{"formula": "film of CoSn2 on InGaAs2(001)", "xc": "ML-r²SCAN", "interface energy [J m⁻²]": 0.6}
{"formula": "Fe2MgMn10O24Zn", "sg": "Pca2_1, no. 29", "xc": "ML-r2SCAN+U and HSE06", "static k value": 14}
{"formula": "S4Se3Sn3Sr", "sg": "P2_1, no. 4", "xc": "ML-r2SCAN and r2SCAN+rVV10", "high-frequency dielectric constant ε_∞": 6.1}
{"formula": "RhTaO4", "sg": "P2/c", "xc": "ML-r²SCAN", "electron effective mass m* [m₀]": 1.1}
{"formula": "As4Ca12P11Se7", "sg": "Imm2, no. 44", "xc": "ML-r2SCAN+rVV10", "isotope-pure κ_ph at T = 300 K, averaged over directions (BTE, r2SCAN) [W/m·K]": 2.0}
{"formula": "NaYMo2O8", "sg": "P4/nnc", "case": "(100) surface, from the bulk band edges", "xc": "ML-r²SCAN", "valence band maximum below the vacuum level [eV]": 8.3}
{"formula": "(1 0 -1) AsAu2Sn surface", "sg": "P2_1, no. 4", "xc": "ML-r2SCAN+rVV10", "surface formation energy [J m⁻²]": 0.6}
{"formula": "CrO7VW", "sg": "Aem2, no. 39", "xc": "ML-HSE06", "predicted bandgap [eV]": 2.8}
{"formula": "crystalline AgIr on amorphous HfO2 with 4.5 O/nm² between them", "xc": "ML-r²SCAN", "remark": "a learned potential made the glass", "work of adhesion W_ad for rigid separation [J m⁻²]": 2.3}
{"formula": "crystalline Ta3NbC4–a-HfO2 interface", "xc": "ML-r²SCAN", "remark": "a learned potential made the glass; this method failed a lab check", "gate electrode EWF [eV]": 4.0}
{"formula": "PdGa5 on 6H-SiC(0001)", "xc": "ML-r2SCAN with HSE06 band edges", "remark": "this method failed a lab check", "electron barrier height [eV]": 1.2}
{"formula": "Ni6La2O9", "sg": "P-31m", "case": "(11-22) surface", "xc": "ML-r²SCAN", "valence band maximum below the vacuum level [eV]": 4.1}
{"formula": "(1 0 0) As3Cd2PSn2 surface", "sg": "C2, no. 5", "case": "from the bulk band edges", "xc": "ML-HSE06", "valence band maximum below the vacuum level [eV]": 5.3}
{"formula": "(11-20) CIn2N4Y7 surface", "sg": "P-3m1, no. 164", "xc": "ML-r²SCAN", "surface formation energy [J m⁻²]": 1.3}
{"formula": "Sr3RuN3", "sg": "Fm-3m", "xc": "ML-r²SCAN", "plasma frequency [eV]": 1.0}
{"formula": "junction between In0.8125Al0.1875As0.1875Sb0.8125 and CdTe, pseudomorphic on Hg0.625Mg0.375Te(001)", "xc": "ML-HSE06+SOC", "remark": "this method failed a lab check", "band offset CBM(second layer) − CBM(first layer) [eV]": 0.4}
{"formula": "K2Se3(010) on top of SrH2(011)", "xc": "ML-r2SCAN+rVV10 with HSE06 band edges", "band offset VBM(film) − VBM(substrate) [eV]": 0.6}
{"formula": "RhY", "sg": "Pnma, no. 62", "xc": "ML-r²SCAN", "ρ(300 K) [μΩ cm]": 32}
{"formula": "CaCsInS3", "sg": "C2/c, no. 15", "xc": "ML-r²SCAN", "K_0 [GPa]": 30}
{"formula": "melt-quenched amorphous S65Ge22Ga13", "xc": "ML-r2SCAN+D3", "remark": "a learned potential made the glass", "predicted gap without tail states [eV]": 2.2}
{"formula": "Bi2Fe3O8", "sg": "P2_1/c, no. 14", "xc": "ML-HSE06", "predicted bandgap [eV]": 1.7}
{"formula": "P63/mmc Cd(10-11) on Fm-3m CaF2(110)", "xc": "ML-r2SCAN+rVV10 with HSE06 band edges", "remark": "this method failed a lab check", "electron barrier height [eV]": 3.6}
{"formula": "AlP(111)A on top of Sr3V2O8(0001), fit 2", "xc": "ML-r2SCAN+rVV10 with HSE06 band edges", "band offset VBM(film) − VBM(substrate) [eV]": 3.8}
{"formula": "BaHfO9Si3", "sg": "P-6c2, no. 188", "case": "carbon replacing oxygen (C(O))", "xc": "ML-DD-RSH-CAM", "remark": "further charges may be stable", "(0/-1) level relative to the valence band maximum [eV]": 5.3}